Machine-learning estimates, not calculations

[surrogate HSE06] monoclinic HfO2, W on Hf's site next to interstitial Na (remark: shallow levels aren't counted): E(0/-2) − E_VBM = 5.18 eV